## non-crystalline Al–Mg–O–N (39.3 at.% Al, 4.4 at.% Mg, 42.2 at.% O and 14.1 at.% N)
ML-r²SCAN+rVV10 results
remark: a learned potential made the glass
E: 173 GPa

## YHoAl in P-62m, (20-21)-oriented surface
ML-r²SCAN results
surface formation energy: 1.20 J m⁻²

## Sr2Sn2O7 in R-3
ML-HSE results
estimated E_gap: 3.65 eV

## Sr3As4 in Fdd2, Sn on As's site, in the growth that favours it most
ML-r²SCAN+rVV10 with HSE06 band edges results
remark: further charges may be stable
energy of defect formation with the Fermi level at the gap centre: 1.27 eV